rhombohedral silver chromium dioxide (R-3m) was studied in ML-r2SCAN+U and HSE06, where its static dielectric constant equals 9.
La5Ir2 (C2/c) was studied in ML-r2SCAN, where its formation energy equals -0.6 eV/atom.
The (041) surface of orthorhombic SnCu2Co2 (Cmmm) was studied in ML-r2SCAN, where its work function equals 4.5 eV.
BaPdNiAs2 (I4/mmm) was studied in ML-r2SCAN, where its shear modulus equals 35 GPa.